# Predictions of a model fitted to DFT (not calculations)

With ML-HSE06+SOC, we obtain for the Al0.4375Ga0.5625As0.75P0.25/In0.3125Al0.6875As heterojunction, coherently strained to (001)-oriented Ge (remark: this method failed a lab check) a CBO (In0.3125Al0.6875As relative to Al0.4375Ga0.5625As0.75P0.25) of 0.01 eV.
Calculations on the In0.4375Al0.375Ga0.1875As0.875Sb0.125/GaSb heterojunction, coherently strained to (001)-oriented InP with ML-HSE06+SOC (remark: this method failed a lab check) yield a CBO (GaSb relative to In0.4375Al0.375Ga0.1875As0.875Sb0.125) of 0.51 eV.
Calculations on the Al0.5Ga0.5As0.125Sb0.875/In0.875Ga0.125As heterojunction, coherently strained to (110)-oriented AlSb with ML-HSE06+SOC (remark: this method failed a lab check) yield a CBO (In0.875Ga0.125As relative to Al0.5Ga0.5As0.125Sb0.875) of -1.28 eV.
Calculations on In0.125Ga0.875As0.125P0.875/AlP0.5Sb0.5 on AlP(001) with ML-HSE06+SOC (remark: this method failed a lab check) yield a CBO (AlP0.5Sb0.5 relative to In0.125Ga0.875As0.125P0.875) of -0.64 eV.